Estimated by a model fitted to DFT

B2 HoMg (100)/tetragonal CoSn2 (110) | surrogate r²SCAN+rVV10 | ideal work of separation 2.91 J m-2
body-centered tetragonal In (110)/triclinic HfZrO4 (110) [baddeleyite (110)] | surrogate r²SCAN+rVV10 (remark: this method failed a lab check: work of separation) | ideal work of separation 0.79 J m-2
tetragonal TeO2 (110)/α-Mg3Sb2 (0001) | surrogate r²SCAN+rVV10 | ideal work of separation 0.97 J m-2
Fm-3m CoSi2(110) on Fm-3m K2S(111) | surrogate r²SCAN+rVV10 (remark: this method failed a lab check: work of separation) | ideal work of separation 0.44 J m-2